Approximate values from a learned model for materials that may not exist:

[ML-r2SCAN+rVV10 with HSE06 band edges] tetragonal Ba3SiO5(001) contacted by orthorhombic Co2Si(100), coincidence cell 3 (remark: this method failed a lab check): Schottky barrier to the valence band = 2.16 eV
[ML-r²SCAN] YAu2O4 in I41/a: phonon zero-point energy EZP = 58.7 meV/atom
[ML-r2SCAN+rVV10] C6H8N4 in Pna21: average volume per atom = 8.64 A^3/atom
[ML-r2SCAN+rVV10] amorphous Nb76Sr24 oxide (remark: a learned potential made the glass): average bond length d_avg = 2.150 angstrom
[ML-r²SCAN] DyAuIn in P63mc: hyperbolic window width = 0.001 eV
[ML-r²SCAN] CdGd2CaGe3O10 in Pm, monoclinic: mean phonon frequency = 328 1/cm
[ML-r²SCAN] Mo23C6 in Fm-3m, cubic: C11 = 477 GPa
[ML-r2SCAN+rVV10] Pd(001) on Sn-ended Ti2SnC(0001) (211 MAX structure): interfacial distance = 2.07 angstrom